A fitted model's guesses for known or invented materials.

## TaWPt in I4mm
ML-r2SCAN meta-GGA results
Young modulus: 309 GPa

## Tm3MnGaS7 in P63, 300 K
ML-r2SCAN meta-GGA results
median speed of heat-carrying phonons: 2.30 km/s

## FeSnO(BO3) in Pnma
ML-r2SCAN+U results
vibrational free energy F_vib at T = 50 K: 83.8 meV per atom

## PaTl2VH16 in P41, neutral vanadium vacancy (Vac_V)
ML-r2SCAN+rVV10 results
change in net magnetic moment per vacancy: 1.085 μ_B